formula; space group; case; functional; remark; result
Sc₅NpN₆(103) surface; P4̄m2; -; ML-BEEF-vdW, on RPBE's structures; -; adsorption energy of N by BEEF-vdW 0.21 eV
Ba₆Ti₆Pt₄SO; I4̄m2; -; ML-HSE06 hybrid DFT; -; estimated band gap 0.00 eV
HoU₂Tc₁₀SnPd₁₄; R3m; -; ML-r2SCAN meta-GGA; 4f levels left out; estimated band gap 0.00 eV
barium sulfate; Pmn2₁; -; ML-r2SCAN meta-GGA; -; electron effective mass 0.51 m_e
InGaAs (In fraction 0.8125)/InGaP (In fraction 0.9375) heterojunction, pseudomorphic on InP(001); -; -; ML-HSE06 + SOC; this method failed a lab check; hole barrier from the first layer into the second 0.51 eV
P₂₂H₂₄N₄O₄Zn; P1̄; -; ML-r2SCAN+rVV10; -; hole mass 6.5 m_e
SrCu2Te2; P-3m1; -; ML-r2SCAN and r2SCAN+rVV10; -; static dielectric constant 12.5
Mo₃Pt–HfSiO₄ interface; -; -; ML-r2SCAN meta-GGA; "a learned potential made the glass; this method failed a lab check"; effective work function 4.35 eV
CuNi₂BiMoO₉; P1̄; -; ML-r2SCAN+U; -; hole mass 5.3 m_e
MnV₂FeCuO₁₀; P1; -; ML-r2SCAN+U; -; estimated band gap 0.62 eV
LiMn₄Ir₂Pt₅; P4/mmm; -; ML-r2SCAN meta-GGA; -; shear modulus 94 GPa
Hf₃Ni₃Sb₄; I4̄3d; -; ML-TASK; -; estimated band gap 0.86 eV
Pt₂₁Ge₈; I4₁/a; paired Ge-on-Pt and Pt-on-Ge antisites, charge: 0; ML-r2SCAN meta-GGA; -; energy to exchange two nearby atoms 1.38 eV
Ba₂Ir₂VSi; P4mm; -; ML-HSE06 hybrid DFT; -; estimated band gap 0.00 eV
Sc2Ir5SnB2; P4/mbm; (110) surface; ML-r2SCAN meta-GGA; -; work function 4.36 eV
Pt₃Si(110) deposited on HfSiSe(001) (P4/nmm); -; -; ML-r2SCAN+rVV10; this method failed a lab check; work of separation 0.97 J/m²
SrMn₂Al₁₁Fe₅Rh₆; Cm; -; ML-r2SCAN meta-GGA; -; estimated band gap 0.00 eV
melt-quenched amorphous Ta₀.₃₆Hf₀.₃₆Zr₀.₁₈Si₀.₁O₂.₁₈; -; -; ML-r2SCAN+rVV10; a learned potential made the glass; density 7.38 g/cm³
Sr₄HfP₄(113) surface; P1̄; from the bulk band edges; ML-HSE06 hybrid DFT; -; ionization potential 3.59 eV
RbIF₆; R3̄; -; ML-r2SCAN meta-GGA; -; electron effective mass 3.8 m_e
SrGeO₃(101̄)/CaMg₂N₂(101̄1) heterostructure; -; -; ML-r2SCAN+rVV10 with HSE06 band edges; -; valence offset (film less substrate) -3.82 eV
BaZrO₃(100) contacted by TaTe₄(100), fit 2; -; -; ML-r2SCAN+rVV10 with HSE06 band edges; this method failed a lab check; electron barrier 3.25 eV
melt-quenched amorphous Ge₀.₄₂Si₀.₂₂Te₀.₃₆; -; -; ML-r2SCAN with HSE06's shift; "a learned potential made the glass; this method failed a lab check"; estimated Tauc gap 0.57 eV
Cd₂CSe₃; C2; -; ML-r2SCAN+rVV10; -; estimated band gap 1.29 eV